Compound; Symmetry; Case; Theory; Surface energy [J/m^2]
Ag3BO4; P21/c; (100) surface; ML-r2SCAN; 0.54
Sr4Nb2O9; C2/c; (100) surface; ML-r2SCAN; 0.86